Machine-learning estimates for possibly hypothetical materials (not calculations):

| Formula | Space group | Method | Solar energy absorption of an opaque layer [%] |
|---|---|---|---|
| La$_{2}$IrGa$_{4}$ | Amm2 | ML-r2SCAN | 44 |
| SmMgCo | P-62m | ML-r2SCAN | 38 |
| Mg$_{6}$Sn$_{5}$ | P6$_{3}$/mmc | ML-r2SCAN | 26 |
| MgAu$_{2}$Ba | Cmcm | ML-r2SCAN | 37 |
| MgCa$_{2}$LaPd | P4/mmm | ML-r2SCAN | 38 |
| Lu$_{4}$GaSe$_{2}$S | P2/m | ML-r2SCAN+rVV10 | 54 |
| Ba$_{2}$Au$_{3}$ZnSb$_{4}$ | P$\bar{4}$m2 | ML-r2SCAN | 47 |
| Ga2Pd4Pt | P21/m | ML-r2SCAN | 36 |
| CoNi$_{4}$GaTe$_{2}$ | R$\bar{3}$m | ML-r2SCAN | 43 |
| Sc3Ti3Zn4Ni4 | P-4 | ML-r2SCAN | 42 |
| Sc$_{4}$P$_{2}$SeS | I$\bar{4}$m2 | ML-r2SCAN | 56 |
| La$_{2}$ZnCuSb$_{4}$ | Amm2 | ML-r2SCAN | 47 |
| Zr$_{7}$Mn$_{3}$Co$_{20}$B$_{9}$ | P2$_{1}$/m | ML-r2SCAN | 44 |
| V$_{4}$C$_{3}$N | Pm$\bar{3}$m | ML-r2SCAN | 39 |
| MgZn$_{2}$ | Imma | ML-r2SCAN | 24 |
| BaSrV$_{4}$As$_{4}$ | P4/mmm | ML-r2SCAN | 59 |